# Approximate values from a learned model for materials that may not exist (not simulated directly)

formula  symmetry  system  functional  surface energy [J/m2]
Ga₇TiAg₈O₁₆  C2/m, #12  (11-1) surface plane  ML-DFT (r2SCAN)  0.83
Sn₂Pb₂Tl₂Pd₆Cs₃  P-3m1, #164  (0001) surface plane  ML-r²SCAN+rVV10  0.21
SnMo₃Ta₂  P6₃/mmc, #194  (10-11) surface plane  ML-r²SCAN+rVV10  2.79
Ca₂LiCs₄Br₉  R-3, #148  (10-14) surface plane  ML-DFT (r2SCAN)  0.18
VNbSrO₆  C2, #5  (110) surface plane  ML-DFT (r2SCAN)  0.68
SnTlPt₃  P4/nmm, #129  (001) surface plane  ML-r²SCAN+rVV10  0.66
Sn₂Zr₃B₄  P-3m1, #164  (11-20) surface plane  ML-DFT (r2SCAN)  1.80
Au₃Co₂Hf₃  P-62m, #189  (10-10) surface plane  ML-DFT (r2SCAN)  1.79
Ti₃Te₃S  P6₃/m, #176  (12-31) surface plane  ML-DFT (r2SCAN)  0.59
tantalum(IV) oxide (TaO₂)  P4₂/mnm, #136  (101) surface plane  ML-DFT (r2SCAN)  1.38
Pd₂Mo  Immm, #71  (121) surface plane  ML-DFT (r2SCAN)  2.21
Sn₁₅NH₆₄  P1, #1  (1-11) surface plane  ML-r²SCAN+rVV10  0.09
AuPd₆Sn₂Nb₄Mn₇  P4/mmm, #123  (101) surface plane  ML-DFT (r2SCAN)  1.64
Zr₂PTe  C2/c, #15  (131) surface plane  ML-DFT (r2SCAN)  0.71
Cu2RuBe3  C2/m  (201) surface  ML-DFT (r2SCAN)  2.14
Rb₄Ca₃BiC₄O₁₂SF₃  Pmm2, #25  (010) surface plane  ML-r²SCAN+rVV10  0.37